Surrogate-model predictions

compound & symmetry & case & functional & remark & result \\
\hline
zircon, ZrSiO4 & - & extra Na atom between lattice sites with P at a site normally held by Zr as its nearest neighbour & ML-predicted HSE06 & shallow levels aren't counted & transition level above valence band (0/-2) 5.07 eV \\
β-Ga2O3 & - & As_Ga-C_i complex & surrogate HSE06 & shallow levels aren't counted & ε(+2/+1) above the valence band maximum 2.47 eV \\
monoclinic HfO2 & - & Br at a site normally held by O immediately neighbouring an extra N atom between lattice sites & ML-predicted HSE06 & shallow levels aren't counted & thermodynamic +3/+2 level above the valence band 1.71 eV \\
BN & F-43m & nearest-neighbor pair of a Be_i interstitial and chlorine substituting for nitrogen & surrogate HSE06 & shallow levels aren't counted & transition level above valence band (+4/+2) 2.35 eV \\
monoclinic ZrO2 & - & N on O's site next to a vacancy of Zr & estimated HSE06 & shallow levels aren't counted & +4/+3 thermodynamic level (from VBM) 0.42 eV \\
ceria (CeO2) & Fm-3m & complex of beryllium replacing a cerium atom and substitutional titanium on the cerium sublattice & ML-estimated HSE06 & shallow levels aren't counted & 0/-2 ionization level above the VBM 1.4 eV \\
hexagonal La2O3 & - & nearest-neighbor pair of hafnium at a lanthanum site and a C_O substitution & ML-predicted HSE06 & shallow levels aren't counted & 0/-1 level relative to the VBM 3.36 eV \\
α-Al2O3 & - & P replacing an O atom next to substitutional Zn on the Al sublattice & ML-predicted HSE06 & shallow levels aren't counted & +4/+3 level relative to the VBM 1.38 eV \\
rutile SnO2 & P42/mnm & S occupying one O site next to Al at a site normally held by Sn & surrogate HSE06 & shallow levels aren't counted & (+1/-1) level measured from the valence band maximum 1.91 eV \\
germanium & - & H at an interstitial site in the first coordination shell of a single Pt atom replacing Ge & ML-predicted HSE06 & shallow levels aren't counted & 0/-1 charge-state transition energy above the VBM 0.28 eV \\
zircon-type HfSiO4 & - & Ge on Hf's site next to Mn on Hf's site & ML-estimated HSE06 & shallow levels aren't counted & +1/0 ionization level above the VBM 1.17 eV \\
Hf0.5Zr0.5O2 in hafnia's polar orthorhombic form, with Hf and Zr in alternate (001) planes & - & Sc on Hf's site next to interstitial F & estimated HSE06 & shallow levels aren't counted & 0/-2 level, VBM-referenced 1.45 eV \\
zinc-blende GaP & - & vacancy on the phosphorus site beside scandium substituting for gallium & surrogate HSE06 & shallow levels aren't counted & transition level above valence band (-1/-2) 1.89 eV \\
wurtzite GaN & - & substitutional Ge on the Ga sublattice next to W replacing a Ga atom & surrogate HSE06 & shallow levels aren't counted & location of ε(+4/+3) above the valence band edge 0.71 eV \\
diamond & - & Si-on-C substitution directly beside an interstitial Li atom & ML-estimated HSE06 & shallow levels aren't counted & energy of the 0/-1 transition above the valence band top 4.41 eV \\
4H-SiC & P63mc & P on C's site next to Sc on C's site & ML-estimated HSE06 & shallow levels aren't counted & transition level above valence band (+2/+1) 0.89 eV \\
wurtzite aluminium nitride & P63mc, #186 & Be-for-Al substitution neighboring the vanadium interstitial & estimated hybrid DFT (HSE06) & shallow levels aren't counted & (+/2+) charge transition level above the VBM 2.44 eV \\
anatase (TiO$_{2}$) & - & complex of interstitial vanadium and N incorporated on the O sublattice & ML-predicted HSE06 & shallow levels aren't counted & transition level above valence band (+8/+2) 1.8 eV \\
rhombohedral LaAlO3 & - & C on O's site next to Cu on Al's site & ML-estimated HSE06 & shallow levels aren't counted & E(+4/+2) − E_VBM 2.33 eV \\
cubic ZnSe & - & Br on Se's site next to a vacancy of Zn & ML-HSE06 & shallow levels aren't counted & 0/-1 thermodynamic level (from VBM) 0.34 eV \\
wurtzite BeO & - & complex of substitutional Sc on the Be sublattice and an O vacancy & surrogate HSE06 & shallow levels aren't counted & energy of the 0/-1 transition above the valence band top 6.86 eV \\
wurtzite ZnO & - & complex of potassium on the zinc site and a V_O vacancy & ML-HSE06 & shallow levels aren't counted & transition level above valence band (+1/-1) 2.28 eV \\
β-Si3N4 & - & single C atom replacing Si as a nearest neighbour of Sr on the Si sublattice & ML-predicted HSE06 & shallow levels aren't counted & energy of the +2/+1 transition above the valence band top 0.13 eV \\
orthorhombic Si2N2O & - & substitutional Zn on the Si site with As occupying one Si site as its nearest neighbour & surrogate HSE06 & shallow levels aren't counted & transition level above valence band (+1/0) 0.38 eV \\
alpha-quartz SiO2 & P3221 & N at a site normally held by O directly beside the Be_i defect & ML-predicted HSE06 & shallow levels aren't counted & position of the +1/-1 level above the VBM 6.66 eV \\
cuprite Cu2O & - & Ge on Cu's site next to interstitial N & estimated HSE06 & shallow levels aren't counted & transition level for +1/0 relative to the VBM 0.32 eV \\
litharge-type SnO & - & carbon on the oxygen site paired with a Hf_Sn substitution & ML-HSE06 & shallow levels aren't counted & transition level above valence band (+4/0) 0.23 eV \\
zinc-blende GaSb & - & 1NN complex of a vacancy on the Ga sublattice with Ni at an interstitial site & surrogate HSE06 & shallow levels aren't counted & -2/-3 charge-state transition energy above the VBM 0.51 eV \\
cubic yttrium oxide & Ia3̄, No. 206 & nickel interstitial neighboring a vanadium interstitial & surrogate HSE06 hybrid DFT & shallow levels aren't counted & charge-state transition level (1+/0) referenced to the VBM 4.47 eV \\
bixbyite In2O3 & - & nearest-neighbour pair of one F atom in an interstitial position and Ni occupying one In site & ML-estimated HSE06 & shallow levels aren't counted & ε(-1/-2) above the valence band maximum 1.78 eV \\
2H-WSe2 & - & Sb on the W site beside Ge replacing a W atom & ML-predicted HSE06 & shallow levels aren't counted & -1/-2 thermodynamic level (from VBM) 0.79 eV \\
bulk 2H-WS2 & - & Hf_W-Li_W pair & ML-HSE06 & shallow levels aren't counted & transition level above valence band (-2/-3) 1.2 eV \\